Fm-3m CaF2(111) on P312 SrGeTeO6(11-22) by ML-r²SCAN+rVV10 with HSE06 band edges -> ΔE<sub>v</sub> (film relative to the substrate) -1.5 eV
Mn2Nb4Al2V9Ru (Pc) by ML-DFT (r2SCAN) -> room-temperature resistivity 78 uOhm cm